Surrogate-model predictions

P4/mmm TaRu(110) on P42/mnm TiO2(110) by estimated r²SCAN+rVV10 (remark: this method failed a lab check: work of separation) -> ideal work of separation 2.63 J/m²
P63/mmc Mg(10-10) on R-3m Sr3P2O8(0001) by estimated r²SCAN+rVV10 (remark: this method failed a lab check: work of separation) -> ideal work of separation 0.41 J/m²
P42/mnm CoF2(101) on Cmc21 Gd3GaO6(110) by estimated r²SCAN+rVV10 -> ideal work of separation 1.54 J/m²
film of Ce(111) on BaWO$_4$(001) by estimated r²SCAN+rVV10 (remark: this method failed a lab check: a work of adhesion's change between two substrates) -> ideal work of separation 1.17 J/m²